Estimated by a model fitted to DFT

ML-predicted r2SCAN+rVV10 gives a Pt (001) coating on NaCl (001) (remark: this method failed a lab check: a work of adhesion's change between two substrates) a work of interfacial separation per unit area of 0.6 J m-2.